| Crystal | Symmetry | Method | Remark | Result |
|---|---|---|---|---|
| MgAl2Te4 | R-3m | ML-r2SCAN+rVV10 | without LO-TO splitting | highest zone-center phonon frequency 401 cm⁻¹ |
| cubic SrTiO3(100) covered by tetragonal TiAl(101) | - | ML-r2SCAN+rVV10 with HSE06 band edges | this method failed a lab check | electron barrier 0.18 eV |
| Cd2RuBr6 (001) | C2/m | ML-r2SCAN+rVV10 | - | ionization potential 5.58 eV |
| orthorhombic InGaN2(010) [wurtzite (10-10)] covered by hexagonal MgTe(11-20) | - | ML-r2SCAN+rVV10 | this method failed a lab check | work of separation 1.25 J/m² |
| Pt(111)/single-layer MoSe2 contact | - | ML-r2SCAN+rVV10 | - | unrelaxed work of separation 1.09 J/m² |
| Y10Al4Ge11 | C2/m | ML-r²SCAN | - | shear modulus 54 GPa |
| fluorite CaF2(110) on top of stannite Cu2CdGeTe4(001) | - | ML-r2SCAN+rVV10 with HSE06 band edges | - | valence offset (film less substrate) -4.96 eV |
| Ce2Be2SiO7 | Amm2 | ML-r²SCAN | - | electronic permittivity 3.87 |
| CeTi5Ga11IrRh | C2/m | ML-r²SCAN | - | plasma frequency 2.24 eV |
| Ba2ZrTi3Hg6Te12Se4 | P2/m | ML-r2SCAN+rVV10 | without LO-TO splitting | highest zone-center phonon frequency 287 cm⁻¹ |
| Sr2Y4Te3C6 (0001) | P6_3 | ML-r²SCAN | - | work function 3.44 eV |
| Cs3Sc(Ge2)4 | I-42m | ML-r²SCAN | - | hole mass 1.04 m_e |